ScZr2N3I2 [No. 160] / ML-r2SCAN+rVV10 / energy difference between the first and second conduction bands: 0.89 eV
GaErO3 [No. 12], evaluated at temperature T = 300 K / ML-DFT-r2SCAN / lattice thermal diffusivity: 3.66 mm²/s
SrGe2As2 [No. 105] / ML-r2SCAN+rVV10 shifted to the HSE06 gap / birefringence (λ = 589 nm): 0.64
Mg2PdCu [No. 225] / ML-DFT-r2SCAN / B: 91 GPa
ScNb3Ni4 [No. 123] / ML-DFT-r2SCAN / B: 170 GPa
MgAl4O7 [No. 31] / ML-DFT-r2SCAN / predicted lowest direct energy gap with spin–orbit effects: 4.92 eV
AgAlOSe [P4/nmm] / ML-r2SCAN shifted to the HSE06 gap / optical absorption edge at 1 μm⁻¹ (direct transitions only): 1.49 eV
K2Pt (111) with a BaCO3 (100) overlayer / ML-r2SCAN+rVV10 / dipole-induced potential shift at the interface: 0.72 eV
LaMgI4Sn2 [No. 166] / ML-DFT-r2SCAN / solar-weighted absorptance of an optically thick sample: 68.1 %
NaTl3Mo2O8 [No. 186] / ML-DFT-r2SCAN / highest infrared-active longitudinal optical mode frequency: 914 cm^-1
Li2YTcN4 [No. 31] / ML-r2SCAN shifted to the HSE06 gap / η_max of an ideal 0.5 μm thick solar cell (direct transitions only): 3.8 %
Cs4Cr3Ga6O20 [No. 148] / ML-r2SCAN with spin–orbit coupling / r2SCAN gap with SOC: 2.37 eV
Sr3Ga2 [No. 96] / ML-DFT-r2SCAN / predicted Eg^SOC: 0.00 eV
LaYCuNi2 [No. 129] / ML-DFT-r2SCAN / largest principal value of ωp: 3.97 eV
TlKNa2Cl4 [No. 10] / ML-r2SCAN with spin–orbit coupling / coefficient α of the linear-in-k spin splitting in the conduction band: 0.0000 eV Å
CaCe2Mn6Fe7O24 [R-3] / ML-DFT-HSE06 / ferromagnetic stabilization energy relative to the lowest competing magnetic order: -114 meV per magnetic atom